Machine-learning estimates, not calculations

P4/mmm TiAl(110) on Pnma Ru4Si3(001) | ML-r2SCAN+rVV10 | ideal work of separation (W_sep): 4.07 J/m²
Ba2BiSbO6(0001) covered by AlN(0001)B | ML-r2SCAN+rVV10 | ideal work of separation (W_sep): 2.56 J/m²
SrPd2(100) covered by Ba3SnO(100) | ML-r2SCAN+rVV10 | ideal work of separation (W_sep): 2.2 J/m²
BaZnOS(110) covered by Ta5B6(010) | ML-r2SCAN+rVV10 (remark: this method failed a lab check: work of separation) | ideal work of separation (W_sep): 2.27 J/m²
SrCuAs(10-10) covered by BaSnO3(100) | ML-r2SCAN+rVV10 | ideal work of separation (W_sep): 1.61 J/m²
F-43m InP(110) on I-42d CuAlTe2(001) | ML-r2SCAN+rVV10 | ideal work of separation (W_sep): 0.8 J/m²
Pm-3m ErMg(110) on Pnma ZrGe(010) | ML-r2SCAN+rVV10 | ideal work of separation (W_sep): 2.38 J/m²
Re(0001) covered by La2BiO2(101) | ML-r2SCAN+rVV10 | ideal work of separation (W_sep): 2.01 J/m²
C2/m Pt3Si(10-1) on I-42d CuInS2(110) | ML-r2SCAN+rVV10 (remark: this method failed a lab check: work of separation) | ideal work of separation (W_sep): 1.59 J/m²
LaAsTe(100) covered by Pd(111) | ML-r2SCAN+rVV10 (remark: this method failed a lab check: work of separation) | ideal work of separation (W_sep): 2.18 J/m²
Fd-3m Ge(110) on I4/mcm TlInSe2(211) | ML-r2SCAN+rVV10 | ideal work of separation (W_sep): 0.79 J/m²
MnTe(10-10) covered by hexagonal Co(10-11) | ML-r2SCAN+rVV10 (remark: this method failed a lab check: work of separation) | ideal work of separation (W_sep): 1.62 J/m²
Ba2PbO4(110) covered by RuO2(110) | ML-r2SCAN+rVV10 (remark: this method failed a lab check: work of separation) | ideal work of separation (W_sep): 1.63 J/m²
Pm-3m TmMg(100) on Im-3m Li(110) | ML-r2SCAN+rVV10 | ideal work of separation (W_sep): 1.47 J/m²
BaTe2(112) covered by AlInP2(112) [zincblende (110)] | ML-r2SCAN+rVV10 | ideal work of separation (W_sep): 0.71 J/m²
ScVO4(101) covered by AlInP2(001) [zincblende (100)] | ML-r2SCAN+rVV10 | ideal work of separation (W_sep): 0.9 J/m²